Estimated by a model fitted to DFT

We ran ML-predicted HSE06 on nitrogen at a substitutional site adjacent to a chlorine interstitial (N_C–Cl_i) in cubic diamond (C) (remark: shallow levels aren't counted) and found that its transition level below conduction band (+2/+1) is 4.66 eV.
When nitrogen incorporated on the carbon sublattice adjacent to platinum incorporated on the silicon sublattice (NC–PtSi) in 4H-SiC (P63mc) is calculated with ML-predicted HSE06 (remark: shallow levels aren't counted), the transition level below conduction band (0/-1) is 1.26 eV.
When lithium incorporated on the hafnium sublattice adjacent to tin incorporated on the hafnium sublattice (LiHf–SnHf) in monoclinic HfO2 is calculated with ML-predicted HSE06 (remark: shallow levels aren't counted), the transition level below conduction band (-3/-5) is 0.65 eV.
We ran ML-estimated HSE06 on boron incorporated on the tin sublattice adjacent to sulfur incorporated on the oxygen sublattice (BSn–SO) in rutile SnO2 (remark: shallow levels aren't counted) and found that its transition level below conduction band (+1/-1) is 0.84 eV.